Machine-learning estimates, not calculations

We ran ML-HSE06 on the Re_Ga-Sn_Ga pair in α-GaN (remark: shallow levels aren't counted) and found that its transition level below conduction band (+2/+1) is 1.1 eV.
When substitutional I on the O site adjacent to the Cr_i defect in wurtzite BeO is calculated with estimated HSE06 (remark: shallow levels aren't counted), the charge transition level (0/-1) below the conduction band minimum is 1.82 eV.
We ran estimated HSE06 on Ta on Ga's site next to interstitial Be in β-Ga2O3 (remark: shallow levels aren't counted) and found that its energy of the +4/+3 transition below the conduction band bottom is 1.4 eV.
When the P_Hf-W_Hf pair in polar orthorhombic HfO2 is calculated with surrogate HSE06 (remark: shallow levels aren't counted), the transition level below conduction band (+2/+1) is 2.55 eV.
When a complex of a Ga atom occupying an Al site and Li on the Al site in alpha-Al2O3 is calculated with estimated HSE06 (remark: shallow levels aren't counted), the transition level below conduction band (-1/-2) is 6.61 eV.
When a nearest-neighbor pair of a Sr_B substitution and Mg on the B site in hexagonal BN is calculated with ML-predicted HSE06 (remark: shallow levels aren't counted), the depth of the -1/-2 level below the CBM is 1.88 eV.
We ran ML-HSE06 on P on the Si sublattice directly beside S occupying one C site in 3C-SiC (remark: shallow levels aren't counted) and found that its ε(+2/+1) measured down from the conduction band edge is 0.64 eV.
We ran surrogate HSE06 on interstitial Mn next to interstitial Ni in silicon (remark: shallow levels aren't counted) and found that its charge transition level (+1/0) below the conduction band minimum is 0.2 eV.